Approximate values: calculated results with some random noise added.

As for a bilayer with MoTeSe on top of WS2 (remark: this method failed a lab check: barrier for holes), the barrier height for holes going from WS2 to MoTeSe with approximate r2SCAN+rVV10 with HSE06 band edges comes out at about -0.28 eV.
The table lists the approximate r2SCAN (Ansatz, on VASP's structure, k points: 4) energy change on segregation from the bulk for the As-on-Si substitution with 3 Y and 3 Si neighbours in the film of the a-Y0.33Si0.67-on-Si contact (site 3, sample 4) as -1.35 eV.
Approximate HSE puts the complex binding energy (positive if bound) for neutral defects for the boron–zinc complex (BGa–ZnGa) in wurtzite GaN at about 0.81 eV.
The table lists the approximate r2SCAN with HSE06 band edges n-type SBH for Hf2Si on Si(111), with segregated S (remark: this method failed its lab check) as 0.28 eV.
If approximate HSE is used for a boron–nitrogen divacancy (VB–VN) in BN (No. 216) (remark: v_N can rearrange into a lower defect), the resulting complex binding energy (positive if bound) for neutral defects is 5.32 eV.
What does approximate HSE give for the segregation energy E_seg from the GaAs interior of Sb substituting for As at the AlAs/GaAs(001) heterointerface (areal density 1.56 × 10¹⁴ cm⁻²)? 0.01 eV.
The approximate r2SCAN+rVV10 with HSE06 band edges functional places the barrier height for holes going from ScAuSn to Ba2ZnAs2 for the ScAuSn(110)/Ba2ZnAs2(010) interface at about 0.83 eV.
The barrier height for electrons going from Hg0.625Mg0.375Te to CdTe obtained with approximate HSE06 + SOC for the Mg0.375Hg0.625Te/CdTe interface on a (001) CdTe substrate is about 0.52 eV.
As for the aluminum–niobium complex (AlTi–NbTi) in anatase TiO2 (No. 141), the complex binding energy (positive if bound) for neutral defects with approximate HSE comes out at 3.17 eV.
The free energy of solute segregation to grain boundaries for Sb in Ta at 750 K, according to approximate r²SCAN, is about -0.84 eV.
Approximate r²SCAN barrier to migration along the (0 0 1) plane for palladium interstitial migration in wurtzite AlN (q=0): about 1.18 eV.
If you need the electron Schottky barrier shift ΔφBn for Ga for Si in the film (site 1, with 2 Ti and 4 Si as neighbours) at a contact of amorphous Ti0.50Si0.50 on Si, sample 6, approximate r2SCAN (Ansatz, on VASP's structure, k points: 4) gives 0.04 eV.
System: potassium interstitial migration in diamond-cubic C (q=+1); functional: approximate r²SCAN; E_mig for 3D diffusion: about 2.36 eV.
If you need the E_mig for 3D diffusion for the chlorine–vacancy pair moving on the oxygen sublattice in garnet Y3Al5O12 (q=+3), approximate r²SCAN gives 2.4 eV.
Question: For the magnesium–vacancy pair moving on the nickel sublattice in fcc Ni, what is the diffusion activation energy in approximate r²SCAN? Answer: about 1.77 eV.
Approximate r2SCAN with HSE06 band edges p-type SBH for Pd2Si on BAs(001) (remark: this method failed a lab check: a barrier's change between two contacts on one III–V crystal; this method failed a lab check: a barrier's change between two nitrides or other such compounds on Si or Ge): 0.74 eV.
The approximate HSE06 + SOC number for the barrier height for holes going from In0.0625Al0.625Ga0.3125As0.8125P0.1875 to In0.125Al0.0625Ga0.8125As of In0.0625Al0.625Ga0.3125As0.8125P0.1875/In0.125Al0.0625Ga0.8125As on GaAs(001) is about -0.4 eV.
The entry for Cu as an interstitial at the interface of Si0.75Ge0.25 on Si(001) (1.69×10¹⁴ per cm²) (remark: the alloy is an ordered stand-in) records the approximate HSE energy change on moving from the main interface site to an interstitial site in the interior of Si0.75Ge0.25 as 0.1 eV.
